Machine-learning estimates, not calculations

ML-HSE06 run on α-quartz SiO2, Mg substituting for Si paired with the Be_i defect at nearest-neighbour distance finished: pair binding energy at total charge +1 = 3.82 eV
estimated HSE06 run on zinc-blende ZnSe, F in place of one Se atom next to Sn on the Zn site (remark: shallow levels aren't counted) finished: ε(+3/+1) above the valence band maximum = 0.76 eV